Estimates, from a fitted model

# ML-estimated zero-frequency dielectric constant; ML-estimated Debye temperature [kelvins]; ML-estimated total thermal conductivity [W/(cm K)]; ML-estimated Knoop hardness [HV]; ML-estimated band gap [eV]
calcium selenite (CaSeO3): 9.1 381 0.0217 322 4.94
platinum difluoride (PtF2): 5.9 224 0.091 280 2.64
CoGaCaO4: 11.4 471 0.0391 839 2.35
SrIn2CuO5 (Pnma, orthorhombic): 14.9 402 0.0334 723 2.10
NaHgVO4: 10.3 279 0.0159 306 2.98
NaSrAs3O9: 8.4 371 0.0195 433 4.75
Sr5Ta3.7Nb0.3O15 (P-3m1, trigonal): 35.0 381 0.0167 800 4.26
Rb2Hg2H2I4Br2S: 9.0 97.6 0.00289 57 2.77